- TiTaIr2Sb2 (Pmn21): ML-r²SCAN compression modulus 175 GPa
- LaHf2Si2B (P4/mmm): ML-r²SCAN compression modulus 117 GPa
- monoclinic AgAl(SeO4)2 (C2/m, no. 12): ML-r²SCAN compression modulus 51 GPa
- orthorhombic BiIrS (Pca2_1, no. 29): ML-r²SCAN compression modulus 141 GPa
- cubic Mg8SiNi16P7 (Ia-3d, no. 230): ML-r²SCAN compression modulus 149 GPa
- orthorhombic Sc4NbNi2Ge12 (Pmma, no. 51): ML-r²SCAN compression modulus 107 GPa
- orthorhombic Mg3Ga2P4 (Pbam, no. 55): ML-r²SCAN compression modulus 66 GPa
- tetragonal Mg5Ag4Ga4 (I4/m, no. 87): ML-r²SCAN compression modulus 66 GPa